# Properties predicted by machine learning for materials that may not exist (not simulated directly)

formula	symmetry	functional	bulk elastic modulus [GPa]
Tc<sub>9</sub>PtAl<sub>2</sub>	I-4m2	ML-r2SCAN meta-GGA	278
CsNaZn<sub>2</sub>As<sub>2</sub>	P-3m1	ML-r2SCAN+rVV10	40